# Predictions of a model fitted to DFT for materials that may not exist

ML-r2SCAN with HSE06 band edges run on AlN (0001)/Ti2In5 interface (remark: this method failed a lab check) finished: electron Schottky barrier = 2.46 eV
ML-r2SCAN with HSE06's shift run on amorphous B67Mg24P9 oxide (remark: a learned potential made the glass; this method failed a lab check) finished: predicted Tauc gap = 7.27 eV
ML-r2SCAN meta-GGA run on Zn2As5GaSi2 (space group P4/mbm) finished: modulus of elasticity in shear = 39.1 GPa
ML-r2SCAN meta-GGA run on SnS2 (space group Fd-3m), (111) surface finished: valence band maximum below the vacuum level = 5.96 eV
ML-r2SCAN meta-GGA run on AlRe2W (space group Fm-3m), (111) surface finished: E_vac − EF = 4.68 eV
ML-r2SCAN+rVV10 run on orthorhombic CaZrO3 (001) grown on trigonal La2O2S (01-11) (remark: this method failed a lab check) finished: interface separation energy = 1.18 J/m^2
ML-r2SCAN meta-GGA run on GaNi4O (space group P21/m), (101) surface finished: E_vac − EF = 4.79 eV
ML-HSE06 hybrid DFT run on Mo4SrBaO11 (space group P2/m) finished: predicted energy band gap = 0.06 eV
ML-r2SCAN+rVV10 run on Fe (110)/Ga-terminated Ti2GaC (0001) (211 MAX type) interface (remark: this method failed a lab check) finished: work of interfacial separation per unit area = 3.85 J/m^2
ML-PBE0 run on RbKEr4P2W4Se24 (space group P-1) finished: formation energy from the elements = -0.94 eV atom⁻¹
ML-r2SCAN+rVV10 with HSE06 band edges run on cubic NaBr (110)/orthorhombic Cs2S (100) junction finished: ΔEv (NaBr relative to Cs2S) = -2.65 eV
ML-r2SCAN meta-GGA run on B4As3PF24 (space group Pmmn), neutral B-site vacancy (VB), boron-rich environment finished: energy of formation = 10.41 eV
ML-r2SCAN with HSE06 band edges run on 4H-SiC (000-1)/MgIn interface (remark: this method failed a lab check) finished: electron Schottky barrier = 1.96 eV
ML-r2SCAN meta-GGA run on RhTa2 (space group Cmcm), (110) surface finished: γ_surf = 2.60 J/m^2
ML-r2SCAN meta-GGA run on Ga3Ru2Mg (space group Immm) finished: intrinsic resistivity at 300 K = 26.3 μΩ cm
ML-r2SCAN meta-GGA run on Nb3Y2Si2C3 (space group C2/m), neutral Nb-site vacancy (VNb), niobium-rich environment finished: energy of formation = 4.26 eV
ML-r2SCAN meta-GGA run on MnAl2Cr4Fe8Cu3 (space group P2/m), (10-1) surface finished: γ_surf = 2.17 J/m^2
ML-r2SCAN+rVV10 run on Pb (100)/single-layer MoSi2N4 junction finished: unrelaxed work of separation W_sep = 0.28 J/m^2
ML-r2SCAN and r2SCAN+rVV10 run on Ga2KCsBr8 (space group R-3) finished: εs = 5.46
ML-r2SCAN on a learned potential's paths run on MnRuO4 (space group P2/c), Mn migration by the interstitial mechanism, charge: 2, path: the easiest finished: migration energy barrier = 1.28 eV
ML-r2SCAN meta-GGA run on melt-quenched amorphous Co-Fe-B-Hf (32 at.% Fe, 12 at.% B and 8 at.% Hf, balance Co) (remark: a learned potential made the glass; the modulus is about 15% above a fully relaxed glass's) finished: Young's modulus = 158 GPa
ML-r2SCAN with HSE06 band edges run on AlAs (001)/MgAg interface (remark: this method failed a lab check) finished: electron Schottky barrier = 0.81 eV
ML-r2SCAN+rVV10 run on glassy Ti-H-N (43 at.% H and 12 at.% N, balance Ti, 1.798 g/cm3) (remark: a learned potential made the glass) finished: Young's modulus = 121 GPa
ML-HSE06 hybrid DFT run on LiCs2PS4 (space group Fddd) finished: predicted energy band gap = 3.85 eV
ML-r2SCAN+rVV10 run on rhombohedral Ba3V2O8 (0001) grown on hexagonal WS2 (0001) (remark: this method failed a lab check) finished: interface separation energy = 0.31 J/m^2
ML-r2SCAN meta-GGA run on Mn3Dy (space group R-3m), (20-25) surface finished: γ_surf = 1.50 J/m^2
ML-HSE06 hybrid DFT run on C15H7FS2 (space group P-1) finished: predicted energy band gap = 1.88 eV
ML-r2SCAN meta-GGA run on SrSb3 (space group Pm-3m), (111) surface finished: E_vac − EF = 3.76 eV
ML-r2SCAN+rVV10 run on amorphous Si54La46 oxide (remark: a learned potential made the glass) finished: Young's modulus = 75 GPa
ML-r2SCAN+rVV10 with HSE06 band edges run on F-43m LiZnP(110) on Pm-3m Ca3BiN(110) finished: ΔEv (LiZnP relative to Ca3BiN) = -1.08 eV
an ML model of the study of a defect (r2SCAN, against HSE06's band edges) run on ZrO2 (space group P21/c), Cr at the Zr position (CrZr) (remark: further charges may be stable) finished: formation energy of the defect with the Fermi level at mid-gap, under growth conditions that favour it = 1.02 eV
ML-r2SCAN meta-GGA run on RuBi2Mn3Ca4 (space group Amm2), (015) surface finished: γ_surf = 0.75 J/m^2